Machine-learning estimates, not calculations

crystal, space group, system, method, result
m-zirconia, -, As atom occupying an O lattice site paired with a Ge atom occupying a Zr lattice site, ML-DFT-HSE06, complex binding energy (energy released on pairing) for (As_O-Ge_Zr)⁺⁷ formed from As_O⁺⁷ + Ge_Zr⁰ 1.46 eV
ferroelectric orthorhombic hafnium oxide, -, Nb atom occupying a Hf lattice site paired with a Ti atom occupying a Hf lattice site, ML-DFT-HSE06, complex binding energy (energy released on pairing) for (Nb_Hf-Ti_Hf)⁻⁵ formed from Nb_Hf⁻³ + Ti_Hf⁻² -0.61 eV
4H-silicon carbide, "P6₃mc, hexagonal", P atom occupying a Si lattice site paired with a Mn interstitial defect, ML-DFT-HSE06, complex binding energy (energy released on pairing) for (P_Si-Mnᵢ)⁺² formed from P_Si⁺¹ + Mnᵢ⁺¹ -0.26 eV
ZB indium phosphide, -, Li atom occupying an In lattice site paired with a Mg atom occupying an In lattice site, ML-predicted DFT-HSE06, complex binding energy (energy released on pairing) for (Li_In-Mg_In)⁰ formed from Li_In⁰ + Mg_In⁻¹ + h⁺ 0.36 eV
bixbyite indium oxide, "Ia-3, cubic", C atom occupying an In lattice site paired with a Fe atom occupying an In lattice site, surrogate DFT-HSE06, complex binding energy (energy released on pairing) for (C_In-Fe_In)⁰ formed from C_In⁺¹ + Fe_In⁻¹ 0.7 eV
diamond cubic silicon, -, N on a lattice site paired with a Cr interstitial defect, ML-estimated DFT-HSE06, "complex binding energy (energy released on pairing) for n-type limit, E_F = E_c 1.89 eV"
beta-silicon nitride, -, Al atom occupying a Si lattice site paired with a Na atom occupying a Si lattice site, ML-estimated DFT-HSE06, complex binding energy (energy released on pairing) for (Al_Si-Na_Si)⁻⁴ formed from Al_Si⁻¹ + Na_Si⁻³ -1.77 eV
alpha-Al2O3, R-3c, Ta on Al's site next to interstitial O, ML-predicted DFT-HSE06, complex binding energy (energy released on pairing) for neutral defects 5.42 eV
wurtzite gallium nitride, "P6₃mc, hexagonal", Be interstitial defect paired with a Be interstitial defect, estimated DFT-HSE06, complex binding energy (energy released on pairing) for (Beᵢ-Beᵢ)⁺⁴ formed from Beᵢ⁺² + Beᵢ⁺² -1.53 eV
cubic scandium oxide, -, Mg atom occupying a Sc lattice site paired with a P atom occupying an O lattice site, ML-predicted DFT-HSE06, complex binding energy (energy released on pairing) for (Mg_Sc-P_O)⁺⁶ formed from Mg_Sc⁻¹ + P_O⁺⁷ 2.8 eV
cubic diamond (carbon), -, Te on a lattice site paired with a Cl interstitial defect, surrogate DFT-HSE06, complex binding energy (energy released on pairing) for neutral defects 1.76 eV
sinoite (disilicon dinitride oxide), -, P atom occupying an O lattice site paired with a Te atom occupying a N lattice site, ML-predicted DFT-HSE06, complex binding energy (energy released on pairing) for neutral defects 3.74 eV